# Surrogate-model predictions for materials that may not exist (not calculations)

At the ML-r²SCAN+rVV10 level, Si₂₇.₅Ba₄.₆B₃.₄Al₂.₇O₄₈.₂N₁₃.₆ glass (remark: a learned potential made the glass) shows a tensile modulus of 78 GPa.
At the ML-r²SCAN+rVV10 level, silicon lanthanum titanium zirconium oxide glass (Si₀.₄₂La₀.₂₅Ti₀.₁₉Zr₀.₁₄O₁.₈₇₅) (remark: a learned potential made the glass) shows a tensile modulus of 85 GPa.
At the ML-r²SCAN+rVV10 level, tantalum zinc silicon tin oxide glass (Ta₀.₄₇Zn₀.₁₉Si₀.₁₇Sn₀.₁₇O₂.₀₄₅) (remark: a learned potential made the glass) shows a tensile modulus of 93 GPa.
According to ML-r²SCAN+rVV10, Hf-Al-In-O glass (cation ratio Hf:Al:In = 80:12:8) (remark: a learned potential made the glass) has a tensile modulus of 149 GPa.